Learned estimates of DFT results

monoclinic K2TiP2 (C2/m, no. 12); ML-r2SCAN+rVV10; mean electron effective mass 2.2 m_e
monoclinic Ba3Ga10GeO20 (C2/m, no. 12); ML-r2SCAN+U; mean electron effective mass 0.3 m_e
monoclinic BiCrO4F (C2/m, no. 12); ML-r2SCAN; mean electron effective mass 2.6 m_e
cubic Th3SnO8 (P-43m, no. 215); ML-r2SCAN; mean electron effective mass 0.6 m_e